Surrogate-model predictions

When F on C's site next to Mg on Si's site in 4H-SiC (P63mc) is calculated with surrogate HSE06 hybrid DFT, the binding energy (positive if they attract) (F_C(+3) + Mg_Si(-2) → F_C–Mg_Si(+1)) is 4.32 eV.
When a complex of a Cr interstitial defect and Mg incorporated on the Hf sublattice (Crᵢ–Mg_Hf) in HfO₂ (Pca2₁) is calculated with ML-HSE06 hybrid DFT (remark: shallow levels aren't counted), the transition level above valence band (-1/-2) is 4.42 eV.
We ran estimated HSE06 hybrid DFT on a complex of Zr incorporated on the Ga sublattice and Ge incorporated on the Ga sublattice (Zr_Ga–Ge_Ga) in wurtzite GaN (P6₃mc) and found that its binding energy (positive if they attract) (Ge_Ga(+1) + Zr_Ga(+1) + e⁻ → Ge_Ga–Zr_Ga(+1)) is -0.38 eV.
We ran ML-HSE06 hybrid DFT on Na on Si's site next to interstitial H in α-quartz SiO2 (P3221) and found that its binding energy (positive if they attract) (between neutral defects) is 6.75 eV.
We ran surrogate HSE06 hybrid DFT on a complex of a Mn interstitial defect and Be incorporated on the Al sublattice (Mnᵢ–Be_Al) in corundum (Al₂O₃) and found that its binding energy (positive if they attract) (Be_Al(-1) + Mn_i(+3) → Be_Al–Mn_i(+2)) is 2.62 eV.
When Sc on Ga's site next to Ta on Ga's site in β-Ga2O3 (C2/m) is calculated with ML-HSE06 hybrid DFT (remark: shallow levels aren't counted), the transition level above valence band (+1/0) is 3.82 eV.
We ran ML-predicted HSE06 hybrid DFT on a complex of substitutional P and substitutional Ge (P_Si–Ge_Si) in Si-I and found that its binding energy (positive if they attract) (Ge_Si(0) + P_Si(+1) → Ge_Si–P_Si(+1)) is -0.01 eV.
We ran ML-predicted r2SCAN meta-GGA on interstitial Co diffusion in monoclinic O₂Zr (2+ charge state) and found that its migration barrier is 3.14 eV.